amorphous As79Mg21 oxide; ML-HSE06 (remark: a learned potential made the glass); estimated gap with tail states: 4.36 eV
amorphous Sb24Ge10Se29S37; ML-r2SCAN+D3 (remark: a learned potential made the glass); estimated band gap (tail states excluded): 1.78 eV
amorphous aluminum silicon lanthanum oxide (Si/(Al+Si+La) = 0.32, La/(Al+Si+La) = 0.12); ML-r2SCAN (remark: a learned potential made the glass); estimated gap with tail states: 4.26 eV
amorphous silicon tantalum titanium oxide (Ta/(Si+Ta+Ti) = 0.34, Ti/(Si+Ta+Ti) = 0.02); ML-r2SCAN (remark: a learned potential made the glass); estimated gap with tail states: 4.04 eV
a-Te-Si-Sb-Se (20 at.% Si, 9 at.% Sb and 8 at.% Se, balance Te); ML-HSE06 (remark: a learned potential made the glass); estimated band gap (tail states excluded): 1.60 eV
amorphous silicon lanthanum yttrium oxide (La/(Si+La+Y) = 0.32, Y/(Si+La+Y) = 0.07); ML-r2SCAN (remark: a learned potential made the glass); estimated gap with tail states: 4.58 eV
amorphous Sb21As18Te61; ML-r2SCAN+D3 (remark: a learned potential made the glass); estimated band gap (tail states excluded): 0.93 eV
amorphous Si9Ga13As7Te71; ML-r2SCAN+D3 (remark: a learned potential made the glass); estimated band gap (tail states excluded): 1.03 eV
amorphous Si38Ti33Al29 oxide; ML-r2SCAN (remark: a learned potential made the glass); estimated gap with tail states: 3.05 eV
amorphous silicon yttrium tantalum scandium oxide (Y/(Si+Y+Ta+Sc) = 0.11, Ta/(Si+Y+Ta+Sc) = 0.11, Sc/(Si+Y+Ta+Sc) = 0.11); ML-HSE06 (remark: a learned potential made the glass); estimated gap with tail states: 5.47 eV
amorphous Si70La30 oxynitride with 5% N; ML-r2SCAN (remark: a learned potential made the glass); estimated gap with tail states: 4.01 eV
a-Se-S-Si-As (14 at.% S, 14 at.% Si and 5 at.% As, balance Se); ML-r2SCAN+D3 (remark: a learned potential made the glass); estimated band gap (tail states excluded): 1.92 eV
amorphous aluminum lanthanum yttrium silicon oxide (La/(Al+La+Y+Si) = 0.14, Y/(Al+La+Y+Si) = 0.12, Si/(Al+La+Y+Si) = 0.07); ML-HSE06 (remark: a learned potential made the glass); estimated gap with tail states: 5.37 eV
amorphous aluminum magnesium tantalum silicon oxide (Mg/(Al+Mg+Ta+Si) = 0.26, Ta/(Al+Mg+Ta+Si) = 0.17, Si/(Al+Mg+Ta+Si) = 0.1); ML-HSE06 (remark: a learned potential made the glass); estimated gap with tail states: 5.19 eV
amorphous lanthanum gallium oxide (La0.74Ga0.26O1.5); ML-r2SCAN (remark: a learned potential made the glass); estimated gap with tail states: 3.76 eV
a-Ga-Sc-O (cation ratio Ga:Sc = 87:13); ML-r2SCAN (remark: a learned potential made the glass); estimated gap with tail states: 3.28 eV
a-SiAlON (32.4 at.% Si, 4.8 at.% Al, 43.9 at.% O and 18.8 at.% N); ML-HSE06 (remark: a learned potential made the glass); estimated gap with tail states: 4.86 eV
amorphous Si71Nd22Sc7 oxynitride with 8% N; ML-HSE06 (remark: a learned potential made the glass); estimated gap with tail states: 5.04 eV
a-Se-As-Si (22 at.% As and 7 at.% Si, balance Se); ML-HSE06 (remark: a learned potential made the glass); estimated band gap (tail states excluded): 2.31 eV
amorphous aluminum scandium silicon oxide (Sc/(Al+Sc+Si) = 0.29, Si/(Al+Sc+Si) = 0.08); ML-HSE06 (remark: a learned potential made the glass); estimated gap with tail states: 5.39 eV
a-SiYScON (20.8 at.% Si, 12.9 at.% Y, 4.2 at.% Sc, 52.2 at.% O and 9.9 at.% N); ML-HSE06 (remark: a learned potential made the glass); estimated gap with tail states: 4.75 eV
a-S-Sb-Si (24 at.% Sb and 5 at.% Si, balance S); ML-HSE06 (remark: a learned potential made the glass); estimated band gap (tail states excluded): 2.17 eV
a-TiSiSrON (17.6 at.% Ti, 16.9 at.% Si, 1.4 at.% Sr, 51.2 at.% O and 12.8 at.% N); ML-HSE06 (remark: a learned potential made the glass); estimated gap with tail states: 3.22 eV
a-Se-Te-Ge-Si (31 at.% Te, 23 at.% Ge and 14 at.% Si, balance Se); ML-HSE06 (remark: a learned potential made the glass); estimated band gap (tail states excluded): 1.75 eV